formula; functional; valence band step from the substrate to the film [eV]
InN(0001)A on a Bi2Se3O10(100) substrate; ML-r2SCAN+rVV10 with HSE06 band edges; 1.38
MgCl2(0001) on a Na2O(111) substrate, lattice match 2; ML-r2SCAN+rVV10 with HSE06 band edges; -5.23
AlAs(110) on a tetragonal GeO2(110) substrate; ML-r2SCAN+rVV10 with HSE06 band edges; 2.47
Sc2Te3(001) on a CuCl(110) substrate; ML-r2SCAN+rVV10 with HSE06 band edges; 1.06